Estimates, from a fitted model

For each compound: ML-estimated highest zone-centre phonon frequency [meV]; ML-estimated melting point [K]; ML-estimated formation enthalpy [eV/atom]; ML-estimated characteristic Debye temperature [K]
CuTaS4 | 55.2 1200 -0.73 267
AgSrAl3N4 | 104 1780 -1.20 522
Eu2CuS3 | 33.1 1578 -1.83 263
HoV0.25P0.75O4 (I41/amd) | 136 1912 -3.28 466
Sr2CuS2Cl2 | 42.2 1126 -1.97 266
Ta2Cu4O9 | 102 1646 -1.84 369
Ca0.99Cr0.01H2O2 | 476 1032 -2.05 412
B0.85Mn0.15Br3 (P63/m, no. 176) | 88.7 353 -0.73 125